Estimates for ideal, clean interfaces

According to estimated r²SCAN+rVV10, a Mo2GaC(0001)/LaMg3(111) junction has a work of separation of 3.4 J/m².
According to estimated r²SCAN+rVV10, a SrSn(111)/ZrPtGe(100) junction has a work of separation of 1.9 J/m².
According to estimated r²SCAN+rVV10, an YAlO3(001)/GeS(001) junction has a work of separation of 0.6 J/m².
According to estimated r²SCAN+rVV10, P6/mmm ZrB2(0001) on R-3m Ca2Pt3O8(0001) (remark: this method failed a lab check: work of separation) has a work of separation of 7.6 J/m².
At the estimated r²SCAN+rVV10 level, a Nb3Ge(100)/HfGe2(010) junction shows a work of separation of 3.8 J/m².
According to estimated r²SCAN+rVV10, P63/mmc Ti2AlC(0001) on Pm-3m Ti3AlN(111) has a work of separation of 5.1 J/m².
At the estimated r²SCAN+rVV10 level, a CuAl2(211)/Ta2GaC(0001) junction shows a work of separation of 4.1 J/m².
According to estimated r²SCAN+rVV10, a LaZn(110)/Hf3AlN(021) junction has a work of separation of 2.5 J/m².
At the estimated r²SCAN+rVV10 level, a Cu3Al(001)/AlInN2(110) [wurtzite (10-10)] junction (remark: this method failed a lab check: work of separation) shows a work of separation of 1.9 J/m².
According to estimated r²SCAN+rVV10, P6/mmm MgB2(10-10) on Pmn21 WTe2(001) has a work of separation of 1.2 J/m².
According to estimated r²SCAN+rVV10, Os(0001)/aluminium diboride-structured ScB2(10−11) (remark: this method has passed no lab check, and failed one on pairs that react) has a work of separation of 4 J/m².
At the estimated r²SCAN+rVV10 level, Cmcm YGe(001) on Pnma CaTiO3(010) (remark: this method failed a lab check: work of separation) shows a work of separation of 1.8 J/m².
At the estimated r²SCAN+rVV10 level, a LaCuOS(102)/SiGe(110) junction shows a work of separation of 1.5 J/m².
At the estimated r²SCAN+rVV10 level, a Ba2CaWO6(001)/cubic CdS(100) junction shows a work of separation of 1.2 J/m².
According to estimated r²SCAN+rVV10, a CeO2(110)/SnS(100) junction has a work of separation of 0.7 J/m².
At the estimated r²SCAN+rVV10 level, a Mo2N(001)/ZrOS(100) junction (remark: this method failed a lab check: work of separation) shows a work of separation of 1.9 J/m².
At the estimated r²SCAN+rVV10 level, a Nb(110)/Nd(0001) junction shows a work of separation of 2.9 J/m².
At the estimated r²SCAN+rVV10 level, an Au(110)/TaSb2(10-1) junction shows a work of separation of 1.5 J/m².
According to estimated r²SCAN+rVV10, Na(110) on CaZrO3(001) (orthorhombic perovskite structure) (remark: this method failed a lab check: a work of adhesion's change between two substrates) has a work of separation of 0.6 J/m².
According to estimated r²SCAN+rVV10, a BP(100)/ZnF2(100) junction has a work of separation of 1 J/m².
At the estimated r²SCAN+rVV10 level, a Ti2AlN(0001)/Fe3Si(111) junction shows a work of separation of 4.2 J/m².
At the estimated r²SCAN+rVV10 level, Im-3m Na(100) on F-43m BAs(100) (remark: this method failed a lab check: work of separation) shows a work of separation of 1.1 J/m².
At the estimated r²SCAN+rVV10 level, a MoP(10-11)/NiMnSb(111) junction shows a work of separation of 3.4 J/m².
According to estimated r²SCAN+rVV10, a NbB2(11-20)/Nb3B4(001) junction has a work of separation of 4.7 J/m².